Surrogate-model predictions

Crystal	Space group	Case	Functional	Result
zinc-blende SiC	-	B–Ge defect pair (B(C)–Ge(Si))	ML-estimated HSE06	association energy (B(C)^{×} + Ge(Si)^{×} -> (B(C)-Ge(Si))^{×}, energy cost of separating the pair) 0.2 eV
C	Fd-3m	interstitial F next to interstitial Mn	surrogate HSE06	association energy (EF at the VBM, energy cost of separating the pair) 3.01 eV
monoclinic ZrO2	No. 14	H interstitial next to a vanadium interstitial	estimated HSE06	association energy (H(i)′ + vanadium(i)^{•} -> (H(i)-vanadium(i))^{×}, energy cost of separating the pair) 1.01 eV
anatase TiO2	I41/amd	Li on Ti's site next to interstitial N	ML-predicted HSE06	association energy (Li(Ti)′′′ + N(i)′ -> (Li(Ti)-N(i))′′′′, energy cost of separating the pair) 0 eV
diamond cubic Si	-	Al–H defect pair (Al(Si)–H(Si))	ML-HSE06	association energy (Al(Si)′ + H(Si)′ + h⁺ -> (Al(Si)-H(Si))′, energy cost of separating the pair) 0.85 eV
B4 ZnO	-	P–Sc defect pair (P(O)–Sc(Zn))	surrogate HSE06	association energy (EF at the VBM, energy cost of separating the pair) -1.06 eV
HfZrO4	No. 7	Ga–Re defect pair (Ga(O)–Re(Zr)), ordered alloy	surrogate HSE06	association energy (neutral defects, energy cost of separating the pair) 2.16 eV
zinc-blende SiGe	-	substitutional vanadium impurity at the Ge site next to a Cr interstitial, ordered alloy	ML-predicted HSE06	association energy (neutral defects, energy cost of separating the pair) 1.8 eV
wurtzite AlN	-	Cd–Mn defect pair (Cd(Al)–Mn(Al))	estimated HSE06	association energy (neutral defects, energy cost of separating the pair) 1.18 eV
alpha-Al2O3	No. 167	Ca–O defect pair (Ca(Al)–O(i))	ML-predicted HSE06	association energy (neutral defects, energy cost of separating the pair) 1.56 eV
wurtzite GaN	P63mc	Si on N's site next to interstitial H	ML-estimated HSE06	association energy (Si(N)^{•••} + H(i)^{•} -> (Si(N)-H(i))^{••••}, energy cost of separating the pair) 0.02 eV
monoclinic HfO2	No. 14	Re–Ni defect pair (Re(Hf)–Ni(i))	ML-estimated HSE06	association energy (Re(Hf)′′ + Ni(i)^{×} -> (Re(Hf)-Ni(i))′′, energy cost of separating the pair) 1.12 eV